At the ML-r2SCAN+rVV10 level, K2Mg2AgCl7 (I4/mmm) shows an electron effective mass of 0.5 m_0. According to ML-r2SCAN+U, WCoScNaO6 (P21, #4) has an electron effective mass of 8 m_0.